Surrogate-model predictions

* HfO2 in Pca21, nearest-neighbour pair of a single Li interstitial and the W_Hf substitutional defect: ML-estimated HSE06 (remark: shallow levels aren't counted) ε(+3/+2) above the valence band maximum 2.92 eV
* quartz-type GeO2, C_O substitutional defect and As substituting for Ge side by side: ML-estimated HSE06 (remark: shallow levels aren't counted) E(+2/+1) − E_VBM 1.5 eV
* HfZrO4 in Pc, Ca_Zr-Hf_i pair, an ordered alloy: surrogate HSE06 (remark: shallow levels aren't counted) +2/0 charge-state transition energy above the VBM 4.21 eV
* zinc-blende ZnSe, Sn substituting for Zn next to a Sn atom occupying a Zn site: surrogate HSE06 (remark: shallow levels aren't counted) thermodynamic +4/+2 level above the valence band 0.79 eV